Machine-learning estimates, not calculations

ZrS(001)/ScB12(100) / ML-predicted r2SCAN+rVV10 / interfacial work of separation: 2 J m-2
CuAlTe2(001)/Ca4As2O(101) / ML-predicted r2SCAN+rVV10 / interfacial work of separation: 0.7 J m-2
Ibam Ti6Ge5(011) on P-4m2 InGaP2(112) [zincblende (110)] / ML-predicted r2SCAN+rVV10 (remark: this method failed a lab check: work of separation) / interfacial work of separation: 2.2 J m-2
YbIn(111)/Al(111) / ML-predicted r2SCAN+rVV10 / interfacial work of separation: 1.6 J m-2